Machine-learning estimates, not calculations

Q: What does ML-estimated r2SCAN+rVV10 give for a cubic TiNiSn(110)/orthorhombic LaYO3(100) junction?
A: The W_sep is 2.24 J/m².

Q: What does ML-estimated r2SCAN+rVV10 give for a tetragonal RuO2(110)/rhombohedral Ca2AsI(0001) junction (remark: this method failed a lab check: work of separation)?
A: The W_sep is 0.34 J/m².

Task: estimate the ML-estimated r2SCAN+rVV10 result for Fm-3m Rb2PtCl6(100) on Ia-3 In2O3(100).
Answer: W_sep 0.42 J/m²

Q: What does ML-estimated r2SCAN+rVV10 give for an orthorhombic CaTiO3(010)/monoclinic Lu2WO6(100) junction?
A: The W_sep is 1.4 J/m².

Task: estimate the ML-estimated r2SCAN+rVV10 result for a tetragonal Ta2Se(001)/tetragonal SrHBr(001) junction (remark: this method failed a lab check: work of separation).
Answer: W_sep 0.25 J/m²

Q: What does ML-estimated r2SCAN+rVV10 give for P63/mmc AuSn(0001) on Pm-3m Ti3AlC(111)?
A: The W_sep is 3.06 J/m².

Task: estimate the ML-estimated r2SCAN+rVV10 result for a cubic YAg(110)/tetragonal Ba2OTe(001) junction (remark: this method failed a lab check: work of separation).
Answer: W_sep 0.65 J/m²

Task: estimate the ML-estimated r2SCAN+rVV10 result for P4/mmm MnAl(001) on Pm-3m SrTl(110).
Answer: W_sep 1.82 J/m²